Crystal; Symmetry; Functional; Static dielectric constant ε0
CaAl2S4; Imma, no. 74; ML-r2SCAN; 10